Machine-learning estimates, not calculations

## wurtzite ZnO, H_i defect with Se at a site normally held by O as its nearest neighbour
ML-estimated HSE06 results
binding energy with pair and constituents neutral: 0.09 eV

## litharge-type SnO, Be_Sn-Be_Sn pair
surrogate HSE06 results
binding energy of the -2 complex: 0.32 eV

## theta-Al2O3 (C2/m), first-neighbour pair formed by Y at a site normally held by Al and a single Re atom replacing Al
estimated HSE06 results
binding energy (Fermi level at mid-gap): 0.12 eV

## diamond (C), nearest-neighbour pair of interstitial H and substitutional P on the C site
estimated HSE06 results
energy released by the reaction P_C(+1) + H_i(+1) → P_C–H_i(+2): -1.22 eV

## monoclinic HfO2, single Ca atom replacing Hf and a single Fe atom replacing Hf side by side
ML-HSE06 results
defect-pair binding energy for Ca_Hf(-2) + Fe_Hf(-1) → Ca_Hf–Fe_Hf(-3): -0.24 eV

## zinc-blende GaSb, gallium in place of one antimony atom paired with a Sc_Ga substitution
ML-predicted HSE06 results
reaction energy gain for Ga_Sb(-1) + Sc_Ga(0) → Ga_Sb–Sc_Ga(-1): 0.25 eV

## 4H-SiC (P63mc), nearest-neighbour configuration of S substituting for C and Ga at a site normally held by C
ML-estimated HSE06 results
binding energy associated with Ga_C(-1) + S_C(0) → Ga_C–S_C(-1): 0.25 eV

## α-quartz SiO2 (P3221), oxygen replacing a silicon atom paired with the oxygen vacancy
estimated HSE06 results
binding energy (positive if they attract) (O_Si(+1) + v_O(0) → O_Si–v_O(+1)): 4.09 eV

## wurtzite BeO, Mg replacing a Be atom next to Ta on the Be site
surrogate HSE06 results
Fermi-level-dependent binding energy at the valence band's top: -0.44 eV

## SiGe, ordered as zinc blende (the real alloy is random), B at a site normally held by Si and one Pd atom in place of a host Ge atom side by side
ML-predicted HSE06 results
binding energy associated with B_Si(-1) + Pd_Ge(+1) → B_Si–Pd_Ge(0): 0.48 eV

## beta-Ga2O3 (C2/m), one Si atom in place of a host Ga atom directly beside the Mn interstitial
surrogate HSE06 results
binding energy (positive if they attract) (Fermi level at mid-gap): -0.79 eV

## HfZrO4 (Pc), Ta_Zr-Zr_i pair, an ordered alloy
ML-HSE06 results
neutral-state association energy: 0.98 eV